Machine-learning estimates for materials that may not exist

With ML-r2SCAN, we obtain for Rh49Ru7Ni7Fe (C2/m) a maximum integrated spin magnetization within an atomic sphere of 3.29 μ_B.
With ML-r2SCAN, we obtain for RuMn3Nb2 (C2/m) a maximum integrated spin magnetization within an atomic sphere of 3.09 μ_B.
With ML-r²SCAN+rVV10, we obtain for V3RhS12 (Cm) a maximum integrated spin magnetization within an atomic sphere of 0.93 μ_B.
Calculations on Ba2LaEu3Mn3Cd2O15 (C2/m) with ML-r²SCAN+U yield a maximum integrated spin magnetization within an atomic sphere of 6.13 μ_B.
Calculations on Zn2Rh3Ni (P4/mmm) with ML-r2SCAN yield a maximum integrated spin magnetization within an atomic sphere of 1.15 μ_B.
Calculations on Ca2NbFe5B2 (P4/mbm) with ML-r2SCAN yield a maximum integrated spin magnetization within an atomic sphere of 2.33 μ_B.
With ML-r2SCAN, we obtain for CaFeSn8As6P2Ru (Pmmn) a maximum integrated spin magnetization within an atomic sphere of 2.28 μ_B.
Calculations on Al2EuPb (P4/mmm) with ML-r²SCAN+rVV10 yield a maximum integrated spin magnetization within an atomic sphere of 6.92 μ_B.
Calculations on Mn2Mg2C3 (C2/m) with ML-r2SCAN yield a maximum integrated spin magnetization within an atomic sphere of 1.68 μ_B.
Calculations on Al2CuPt2CrZr2 (P-4m2) with ML-r2SCAN yield a maximum integrated spin magnetization within an atomic sphere of 2.63 μ_B.
Calculations on IrUAs (Pnma) with ML-r2SCAN yield a maximum integrated spin magnetization within an atomic sphere of 2.01 μ_B.
With ML-r²SCAN+rVV10, we obtain for RuY7P2 (Pmc21) a maximum integrated spin magnetization within an atomic sphere of 0.21 μ_B.
With ML-r2SCAN, we obtain for Ir3CuZr12 (P4/mmm) a maximum integrated spin magnetization within an atomic sphere of 0.30 μ_B.
Calculations on TeMnGe (P-62m) with ML-r2SCAN yield a maximum integrated spin magnetization within an atomic sphere of 4.08 μ_B.
With ML-r²SCAN+U, we obtain for NbFeBiNaO6 (R3) a maximum integrated spin magnetization within an atomic sphere of 3.98 μ_B.
Calculations on CoF5 (C2/c) with ML-r²SCAN+rVV10 yield a maximum integrated spin magnetization within an atomic sphere of 2.37 μ_B.
Calculations on ZnCo2O3(O2) (C2/m) with ML-r²SCAN+U yield a maximum integrated spin magnetization within an atomic sphere of 0.97 μ_B.
With ML-r2SCAN, we obtain for InPt9Ru2 (Cm) a maximum integrated spin magnetization within an atomic sphere of 1.31 μ_B.
With ML-r2SCAN, we obtain for CoPt2Ti3 (P4/mmm) a maximum integrated spin magnetization within an atomic sphere of 1.53 μ_B.
Calculations on PuPbAg2F8 (P-1) with ML-r²SCAN+U yield a maximum integrated spin magnetization within an atomic sphere of 3.63 μ_B.
Calculations on Ta6CuNiGeC5 (P4/nmm) with ML-r2SCAN yield a maximum integrated spin magnetization within an atomic sphere of 0.53 μ_B.
With ML-r2SCAN, we obtain for Ru2MgBa3O9 (P-3m1) a maximum integrated spin magnetization within an atomic sphere of 1.39 μ_B.
Calculations on Ca3Co3N5 (P-1) with ML-r2SCAN yield a maximum integrated spin magnetization within an atomic sphere of 1.91 μ_B.
Calculations on SiEuTe2 (P4/mmm) with ML-r²SCAN+rVV10 yield a maximum integrated spin magnetization within an atomic sphere of 6.91 μ_B.
With ML-r2SCAN, we obtain for Ni6CrSb (P4/mmm) a maximum integrated spin magnetization within an atomic sphere of 2.57 μ_B.
Calculations on Pd7Ni4Ti3Sc5 (Pmm2) with ML-r2SCAN yield a maximum integrated spin magnetization within an atomic sphere of 0.43 μ_B.
With ML-r²SCAN+U, we obtain for WCo7Ca3LiF24 (P21/m) a maximum integrated spin magnetization within an atomic sphere of 2.68 μ_B.
With ML-r2SCAN, we obtain for CoCd2ZnBa4 (Pm-3m) a maximum integrated spin magnetization within an atomic sphere of 1.76 μ_B.
With ML-r2SCAN, we obtain for Ni2Hf3Si3 (Cmcm) a maximum integrated spin magnetization within an atomic sphere of 0.17 μ_B.
With ML-r2SCAN, we obtain for YGa3GeRu (I-4m2) a maximum integrated spin magnetization within an atomic sphere of 0.32 μ_B.
Calculations on Pt5Ni2V5 (C2/m) with ML-r2SCAN yield a maximum integrated spin magnetization within an atomic sphere of 1.26 μ_B.
Calculations on Al4In15Fe7Si28Pd26 (Cmmm) with ML-r2SCAN yield a maximum integrated spin magnetization within an atomic sphere of 1.58 μ_B.